# Output of a DFT surrogate for real and hypothetical materials (not simulated directly)

According to ML-r2SCAN+rVV10 with HSE06 band edges, a film of Na2PtO2(011) (Immm) on SiO2(100) (I-42d), fit 2 has a barrier height for holes going from Na2PtO2 to SiO2 of 4.60 eV.

At the ML-r2SCAN+rVV10 with HSE06 band edges level, a film of HfZrO4(001) (P2_1) [ferroelectric hafnia (100)] on GeTe(100) (Fm-3m) shows a barrier height for holes going from HfZrO4 to GeTe of -4.40 eV.

At the ML-r2SCAN+rVV10 with HSE06 band edges level, a film of ZnO2H2(010) (P2_12_12_1) on MgTi2O5(110) (Cmcm) shows a barrier height for holes going from ZnO2H2 to MgTi2O5 of -0.13 eV.

According to ML-r2SCAN+rVV10 with HSE06 band edges, P21/m HfSe3(001) on I4mm Pb2ZrTiO6(110) [perovskite (100)] has a barrier height for holes going from HfSe3 to Pb2ZrTiO6 of -0.15 eV.

At the ML-r2SCAN+rVV10 with HSE06 band edges level, a film of LaOS(110) (Cmce) on RbHoS2(0001) (R-3m) (remark: 4f levels left out) shows a barrier height for holes going from LaOS to RbHoS2 of 0.60 eV.

According to ML-r2SCAN+rVV10 with HSE06 band edges, a film of BeSiN2(010) (Pna2_1) on PbSe(110) (Fm-3m) has a barrier height for holes going from BeSiN2 to PbSe of -2.17 eV.

According to ML-r2SCAN+rVV10 with HSE06 band edges, Pnma SrZrO3(010) on P4/nmm LaOF(101) has a barrier height for holes going from SrZrO3 to LaOF of -0.18 eV.

At the ML-r2SCAN+rVV10 with HSE06 band edges level, a film of MoO3(100) (Pnma) on BaTe(100) (Fm-3m) shows a barrier height for holes going from MoO3 to BaTe of -2.81 eV.

According to ML-r2SCAN+rVV10 with HSE06 band edges, a film of Zn2SnO4(001) (Imma) [spinel (100)] on BeSiN2(100) (Pna2_1) has a barrier height for holes going from Zn2SnO4 to BeSiN2 of -0.58 eV.

According to ML-r2SCAN+rVV10 with HSE06 band edges, a film of BaAgP(10-12) (P6_3/mmc) on MoTe2(0001) (P6_3/mmc) has a barrier height for holes going from BaAgP to MoTe2 of 0.97 eV.

At the ML-r2SCAN+rVV10 with HSE06 band edges level, a film of SnTe(110) (Fm-3m) on LaOF(100) (P4/nmm) shows a barrier height for holes going from SnTe to LaOF of 3.56 eV.

According to ML-r2SCAN+rVV10 with HSE06 band edges, a film of LiTa3O8(110) (C2/c) on BeS(110) (F-43m) has a barrier height for holes going from LiTa3O8 to BeS of -2.54 eV.